Approximate values: calculated results with some random noise added.

For the Sb–Zn complex (Sb(Sn)–Zn(Sn)) in rutile tin dioxide (P42/mnm), approximate r2SCAN gives the acceptor ionization energy (-1/0) as about 0.5 eV.
For a system consisting of the Al–vacancy complex (Al(Si)–Vac(O)) in zircon-type hafnium silicate, the approximate HSE06 pair binding energy for neutral pair from neutral constituents (positive = bound) is about 3.12 eV.
If approximate HSE06 is used for the Be–vacancy complex (Be(Al)–Vac(N)) in 2H-aluminum nitride, the resulting (+1/+2) double donor level above the valence band is 1.5 eV.
For substitutional Sb on the As site at the Al0.5Ga0.5As/GaAs(001) interface (1.56×10¹⁴ cm⁻²), the approximate HSE06 change in the band discontinuities ΔEv and ΔEc (Al0.5Ga0.5As minus GaAs) is -0.01 eV.
Approximate PBE0 puts the pair binding energy for Sn(Hf) (q = 0) + N(i) (q = +2) ⇌ (Sn(Hf)-N(i)) (q = +2) (positive = bound) for the Sn–N complex (Sn(Hf)–N(i)) in monoclinic hafnium oxide (remark: N_i can rearrange into a lower defect) at about 0.40 eV.
Approximate HSE06 predicts the pair binding energy for p-type limit, EF = Ev (positive = bound) for the N–vacancy complex (N(O)–Vac(O)) in magnesium oxide (Fm-3m) (remark: N_O–v_O(+5) may not be converged; N_O(+4) may not be converged) to be about -1.3 eV.
The approximate r²SCAN (Ansatz, on VASP's structure) prediction for the n-SBH change of As for Si in plane 5 (site 4, with 4 Si as neighbours) at a contact of amorphous Ti0.50Si0.50 on Si, sample 14 is -0.56 eV.
Approximate r²SCAN+rVV10 with HSE06 band edges | tetragonal V5Si3(101) deposited on hexagonal BaAl2O4(0001) (remark: this method failed a lab check: a barrier's change between two metals on one substrate) | electron barrier height | about 1.55 eV
Note that the approximate HSE06 acceptor ionization energy (-1/0) for Si on Al's site next to a vacancy of O in θ-Al2O3 (C2/m) is about 5.9 eV.
Question: For the Zn–vacancy pair moving on the Cu sublattice in fcc copper, what is the migration barrier in all three dimensions in approximate r2SCAN? Answer: about 1.2 eV.
For a Σ5(210) grain boundary in Cu with C in hole 1 and C in hole 2, approximate r2SCAN gives the segregation energy normalized by the number of defects as -1.57 eV.
Applied to Mg substituting for Al, Ga or In at the In0.5Al0.5P/In0.5Ga0.5P(001) interface (1.55×10¹⁴ cm⁻²), approximate HSE06 gives the segregation energy from bulk In0.5Ga0.5P as -0.01 eV.
As for the N–H complex (N(O)–H(i)) in magnesium oxide (Fm-3m), the metastable (+2/+3) triple donor level above the valence band with approximate HSE06 comes out at about 0.05 eV.
The table lists the approximate HSE06 with spin–orbit coupling E_seg relative to the bulk for the P-on-Si substitution with 3 Ni and 4 Si neighbours in the film of the a-Ni0.50Si0.50-on-Si contact (site 1, sample 2) as -0.56 eV.
The approximate r2SCAN number for the migration barrier in all three dimensions of interstitial He diffusion in zinc-blende ZnS (q = 0) is about 1.04 eV.
